These calculated values have been blurred a little, so none is exact

Calculations on a defect pair of a C monovacancy and a vanadium atom occupying a Si lattice site in 4H-silicon carbide with approximate hybrid DFT (HSE06) yield a pair binding energy (isolated defects minus complex) for vanadium_Si^0 + V_C^0 → (vanadium_Si-V_C)^0 of 2.78 eV.